Surrogate-model predictions

Crystal  Method  Remark  Ideal work of separation (W$_{sep}$) [J/m^2]
GeSb$_{2}$Te$_{4}$ (0001) (R-3m) grown on SrMg$_{2}$As$_{2}$ (0001) (P-3m1)  ML-r2SCAN+rVV10  -  0.5
HfW$_{2}$ (110) (Fd-3m) grown on GaO$_{2}$H (100) (Pnma)  ML-r2SCAN+rVV10  this method failed a lab check: work of separation  2.5
PtIn$_{2}$ (111) (Fm-3m) grown on YIr$_{2}$ (100) (Fd-3m)  ML-r2SCAN+rVV10  -  2.5
TbMg (100) (Pm-3m) grown on SrSn (010) (Cmcm)  ML-r2SCAN+rVV10  -  1.2
I4/mmm TiAl3(101) on I41/a SrMoO4(101)  ML-r2SCAN+rVV10  this method failed a lab check: work of separation  1
NbN (10-12) (P-6m2) grown on CoPt (100) (P4/mmm)  ML-r2SCAN+rVV10  -  4.3
AlNbO$_{4}$ (110) (C2/m) grown on CuGaS$_{2}$ (101) (I-42d)  ML-r2SCAN+rVV10  -  0.5
TaB$_{2}$ (0001) (P6/mmm) grown on LaRu$_{2}$ (110) (Fd-3m)  ML-r2SCAN+rVV10  -  4.9
Fm-3m Ag(111) on Cmcm Hf3AlN(001)  ML-r2SCAN+rVV10  -  2.5
Ta (100) (Im-3m) grown on GeTe (11-20) (R3m)  ML-r2SCAN+rVV10  this method failed a lab check: work of separation  3.3
MgPd (110) (Pm-3m) grown on AcOBr (001) (P4/nmm)  ML-r2SCAN+rVV10  this method failed a lab check: work of separation  0.2
GaAs (111)B (F-43m) grown on Cs$_{2}$Se$_{3}$ (110) (Cmc2$_{1}$)  ML-r2SCAN+rVV10  -  0.7
FePt (001) (P4/mmm) grown on Sb$_{2}$S$_{3}$ (100) (Pnma)  ML-r2SCAN+rVV10  this method failed a lab check: work of separation  2.4
Fm-3m Th(100) on Fddd RuGa2(010)  ML-r2SCAN+rVV10  this method failed a lab check: work of separation  3.1
AlB$_{2}$ (0001) (P6/mmm) grown on BaMg$_{2}$Sb$_{2}$ (0001) (P-3m1)  ML-r2SCAN+rVV10  this method failed a lab check: work of separation  1
NiSb (10-11) (P6$_{3}$/mmc) grown on Li$_{2}$PdO$_{2}$ (011) (Immm)  ML-r2SCAN+rVV10  this method failed a lab check: work of separation  1